Si2B11P (Cmc2_1) | ML-HSE06 | estimated VBM–CBM gap: 2.74 eV
Mo2CrO4 (P-1) | ML-HSE06 | estimated VBM–CBM gap: 0.82 eV
FeNb3Sc3S10 (R3m) | ML-HSE06 | estimated VBM–CBM gap: 0.55 eV
LiMgCl3 (R3c) | ML-HSE06 | estimated VBM–CBM gap: 7.06 eV
Be3Ta6Mg3N14 (P2_1) | ML-HSE06 | estimated VBM–CBM gap: 2.44 eV
ZrY5Ge3Se3 (P2/m) | ML-QSGW | estimated VBM–CBM gap: 0.15 eV
MgSiAsP (Cc) | ML-HSE06 | estimated VBM–CBM gap: 1.87 eV
Sc2NiSe5 (C2/m) | ML-HSE06 | estimated VBM–CBM gap: 0.14 eV
MnTlAs3S6 (P2_1/c) | ML-HSE06 | estimated VBM–CBM gap: 2.42 eV
InSrF3 (R3m) | ML-HSE06 | estimated VBM–CBM gap: 3.81 eV
Ti6SiSnO12 (P-1) | ML-HSE06 | estimated VBM–CBM gap: 1.44 eV
Sr4GeN4 (P2_1/c) | ML-HSE06 | estimated VBM–CBM gap: 1.94 eV
MoTl4F7 (C2/m) | ML-HSE06 | estimated VBM–CBM gap: 2.70 eV
Ca4Te3Se (Aea2) | ML-DD-r2SCANH with spin-orbit coupling | estimated VBM–CBM gap: 2.82 eV
Co4La2Zr2O11 (P2/m) | ML-HSE06 | estimated VBM–CBM gap: 3.08 eV
Ca4GeN4 (P-43n) | ML-HSE06 | estimated VBM–CBM gap: 2.58 eV
Si3CH6 (I2_13) | ML-DD-r2SCANH | estimated VBM–CBM gap: 7.54 eV
Gd8SiSe3Te3 (R-3m) | ML-HSE06 | estimated VBM–CBM gap: 0.00 eV
Ba2TiAl2S3O4 (P4/nbm) | ML-G0W0 with spin-orbit coupling | estimated VBM–CBM gap: 3.89 eV
Bi12Sn8Cu5In5Cd6Zn4 (I-42m) | ML-HSE06+D3 | estimated VBM–CBM gap: 0.00 eV
Ag8SiS6 (Pna21) | ML-HSE06+D3 | estimated VBM–CBM gap: 1.69 eV
Mg2GeWO7 (R3c) | ML-G0W0 with spin-orbit coupling | estimated VBM–CBM gap: 4.65 eV
Ni4In2IBrO6 (P1) | ML-HSE06 | estimated VBM–CBM gap: 2.06 eV
Pb(SH)Br (C2/m) | ML-HSE06 | estimated VBM–CBM gap: 2.97 eV
CuLiGeSe2O (Cmc2_1) | ML-GW (G0W0@r2SCAN) | estimated VBM–CBM gap: 1.27 eV
KIW4O12 (P4/mmm) | ML-HSE06 | estimated VBM–CBM gap: 0.83 eV
Ra2LaNbO6 (C2/m) | ML-HSE06 | estimated VBM–CBM gap: 4.52 eV
SnZnLi2O4 (I-4m2) | ML-HSE06 | estimated VBM–CBM gap: 3.51 eV
NbAg3S4 (Pmn2_1) | ML-HSE06 | estimated VBM–CBM gap: 2.05 eV
Sr5O5HF (P-3m1) | ML-HSE06 | estimated VBM–CBM gap: 5.09 eV
In3Ga2As5 (P-4m2) | ML-HSE06 | estimated VBM–CBM gap: 0.57 eV
SrWF6 (P-1) | ML-HSE06 | estimated VBM–CBM gap: 2.16 eV